1. YMg4Be3CuO9 (space group P1), N on O's site, in the growth that favours it most: ML-r2SCAN with HSE06 band edges (remark: further charges may be stable) formation energy with the Fermi level at midgap 3.01 eV
2. C15H17CuN5O (space group P21): ML-r2SCAN+rVV10 G-modulus 5.7 GPa
3. AgCd2GaS4 (space group I-42m), P_Ga: ML-hybrid DFT (HSE06) (remark: further charges may be stable) ε(+1/0) − E_v 1.54 eV
4. LiAlGa4O8 (space group P3): ML-DFT (r2SCAN) clamped-ion permittivity ε_∞ computed with the r2SCAN functional 3.20